Q: What does ML-r²SCAN give for LiBiS2 (R-3m, rhombohedral)?
A: The shear modulus G is 26.0 GPa.